Task: estimate the ML-r2SCAN+rVV10 result for La2HgSe4 in Fd-3m (at 300 K).
Answer: isotopically pure lattice thermal conductivity 0.93 W/(m K)

Q: What does ML-r2SCAN give for Mg31HgO32 in Pm-3m (at 300 kelvin)?
A: The isotopically pure lattice thermal conductivity is 22.9 W/(m K).

Task: estimate the ML-r2SCAN result for LiSrCuO2 in Cm.
Answer: mean lattice thermal conductivity with one isotope of each element at 300 K by the Boltzmann equation in r2SCAN 4.2 W/(m K)

Task: estimate the ML-r2SCAN+rVV10 result for Na10CaSn12 in I-43m.
Answer: mean lattice thermal conductivity with one isotope of each element at 300 K by the Boltzmann equation in r2SCAN 0.56 W/(m K)